Machine-learned estimates follow: all values approximate what the named method would give, and none is a calculation or measurement. Some random noise has been added.

What does ML-HSE06 give for the binding energy (positive if they attract) (between neutral defects) of Fe substituting for Ge neighboring Bi substituting for Si in zinc blende GeSi (ordered alloy structure)? 1.6 eV.
System: a vacancy with two C and one In on neighbouring lattice sites in diamond-cubic germanium; functional: ML-HSE06; full dissociation energy (cost of separating the cluster into a vacancy and individual dopants, all neutral): 1.2 eV.
Modelling the lithium interstitial attached to the dopant-decorated vacancy Sb2V in elemental silicon with ML-HSE06, one finds that the interstitial detachment energy (cost of moving the added interstitial far from the cluster, all species neutral) is 1.6 eV.
System: the complex formed when the nitrogen interstitial joins the vacancy-centred Se2V cluster in silicon; functional: ML-HSE06; interstitial binding energy (relative to the existing neutral cluster and a distant neutral interstitial, positive if bound): 3.0 eV.
ML-HSE06 binding energy (positive if they attract) (between neutral defects) for the complex formed by a zinc-for-germanium substitution and a zinc-for-germanium substitution in zinc-blende SiGe (F-43m, no. 216, long-range-ordered alloy): about 0.7 eV.
Note on an Y$_{\mathrm{Ge}}$-Pt$_{\mathrm{i}}$ pair in zinc-blende Si$_{0.5}$Ge$_{0.5}$ (F$\bar{4}$3m, ordered alloy phase): pair binding energy (positive = bound) for neutral pair from neutral constituents with ML-HSE06 is 3.1 eV.
Our ML-HSE06 estimate of the interstitial trapping energy (energy before capture minus energy after, neutral charge states throughout) for the Fe_i defect attached to a complex of one vacancy and four Mg on adjoining lattice sites in silicon-I is 2.59 eV.
What does ML-HSE06 give for the interstitial-to-cluster binding energy of the complex formed when an extra carbon atom between lattice sites joins a single P4V defect in diamond cubic Si (Fd-3m) (remark: all defects neutral)? about 0.69 eV.
ML-HSE06 puts the binding energy (positive if they attract) (between neutral defects) for vanadium on Ge's site next to interstitial Ta in zinc-blende SiGe (F-43m, an ordered alloy) at 1.50 eV.
ML-HSE06 puts the pairing energy for neutral pair from neutral constituents (isolated defects minus complex) for the Bᵢ-Ru_Ge associate in α-germanium at 2.8 eV.
Turning to a W–Ag defect pair (W<sub>i</sub>–Ag<sub>i</sub>) in diamond-cubic germanium (Fd-3m, #227), the ML-HSE06 binding energy (positive if they attract) (between neutral defects) amounts to 0.3 eV.
System: a pair made of vanadium in an interstitial position and Mn in an interstitial position in Ge; functional: ML-HSE06; E<sub>bind</sub> for neutral defects (positive means attraction): 2.41 eV.
